cubic SeFeIrSn (F$\bar{4}$3m) by ML-r2SCAN+rVV10 => lead of parallel spins over the best other order -57 meV per magnetic atom
triclinic Ti$_{2}$In$_{2}$NiAg$_{2}$N$_{3}$F$_{13}$ (P$\bar{1}$) by ML-hybrid DFT (HSE06) => predicted least direct gap 2.52 eV
hexagonal MgCo$_{6}$P$_{4}$ (P$\bar{6}$m2), neutral Va$_{P}$, phosphorus chemical potential at its upper limit by ML-DFT (r2SCAN) => change of net moment -1.01 μB
orthorhombic Y$_{2}$PdIrGa$_{4}$ (Amm2) by ML-DFT (r2SCAN) => interband ε2 (1.25 eV) 22.5
triclinic Be$_{5}$Si$_{5}$Sb$_{4}$As$_{6}$ (P1) by ML-optB86b-vdW => density 4.43 g/cm³
Cu₃₈Ge₃₄LaMgSc₂ (No. 26) by ML-DFT (r2SCAN) => elastic constant (C13) 77 GPa
tetragonal Zr$_{3}$Ni$_{12}$Ga (P4/mmm) by ML-DFT (r2SCAN) => sunlight absorbed by an opaque piece 38.6 %
monoclinic YbSc$_{2}$ZrS$_{6}$ (C2/m) by ML-r2SCAN+rVV10 => rms Fermi velocity 1.05 ×10⁵ m/s
CaSb$_{2}$O$_{6}$(10$\bar{1}$2)/MgB$_{4}$(100) by ML-r2SCAN+rVV10 => interface dipole 0.97 eV
orthorhombic Au$_{5}$Al (Cmmm) by ML-DFT (r2SCAN) => states at the Fermi level 0.285 per eV per atom
Sc10Ga13Co3Cu10 (P4/mmm) by ML-DFT (r2SCAN) => reflectance (633 nm) 53.8 %
cubic Ta$_{3}$Al$_{2}$As (P4$_{1}$32) by ML-DFT (r2SCAN) => reflectance (dip in reflectance) 46.4 %